| crystal | space group | theory | C13 [GPa] |
|---|---|---|---|
| Mg2AgTi8 | P4/mmm, #123 | ML-r2SCAN meta-GGA | 71 |
| Rb3ZnSn4 | Pmmn, #59 | ML-r2SCAN meta-GGA | 7 |
| Hf2Pt2InSb | I-42d, #122 | ML-r2SCAN meta-GGA | 111 |
| TiNbHgB3 | P-3m1 | ML-r2SCAN meta-GGA | 73 |
| CoPd11 | P42/mnm, #136 | ML-r2SCAN meta-GGA | 156 |
| MgRhN | P42/mmc, #131 | ML-r2SCAN meta-GGA | 75 |
| PrAg(SO4)2 | P-1, #2 | ML-r2SCAN meta-GGA | 44 |
| La4Zn6Co9Ni2 | C2/m, #12 | ML-r2SCAN meta-GGA | 65 |
| Pt4RuGa5 | P4/mmm, #123 | ML-r2SCAN meta-GGA | 172 |
| Y3S4 | I4/mmm | ML-r2SCAN meta-GGA | 29 |
| La2MnPt4Ge3 | P-4m2 | ML-r2SCAN meta-GGA | 117 |
| Ca4Hg3Au | P-3m1, #164 | ML-r2SCAN meta-GGA | 26 |
| Rb2Te2O7 | P21/c, #14 | ML-r2SCAN meta-GGA | 34 |
| Mg8Ga4TiO16 | P-1, #2 | ML-r2SCAN meta-GGA | 90 |
| Ir6CuGa5 | C2/m, #12 | ML-r2SCAN meta-GGA | 177 |
| NaHgF5 | P-1, #2 | ML-r2SCAN meta-GGA | 16 |